Provenance: each value below was estimated by a machine-learned model emulating the named method, and none was calculated or measured. Some random noise has been added.

In the estimated HSE06 description of As on Ge's site next to Pt on Si's site in zinc-blende SiGe (F-43m, an ordered alloy), the binding energy (positive if they attract) (between neutral defects) is 1.84 eV.
As for the Nb_Si-Au_i associate in diamond cubic Si, the E_bind (neutral pair from neutral constituents, energy cost of separating the pair) with estimated HSE06 comes out at about 3.42 eV.
In the case of the vacancy-centred B4V cluster in diamond cubic Si (Fd-3m) with cobalt at an interstitial site attached (remark: all defects neutral), the binding energy of the added interstitial from estimated HSE06 is 1.9 eV.
Result for substitutional vanadium on the silicon site next to an aluminum interstitial in zinc-blende Si0.5Ge0.5 (F-43m, ordered alloy structure), estimated HSE06 level, complex binding energy (energy released on pairing) for neutral pair from neutral constituents: 1.9 eV.
The table lists the estimated HSE06 trap binding energy (last interstitial only, all species neutral, positive if trapped) for the zirconium interstitial trapped by the B2V cluster in diamond cubic Si (Fd-3m) as 4.3 eV.
According to estimated HSE06, the binding energy of the complex for neutral defects (energy released on pairing) for a pair made of antimony replacing germanium and bromine replacing germanium in zinc-blende SiGe (ordered alloy phase) equals 0.91 eV.
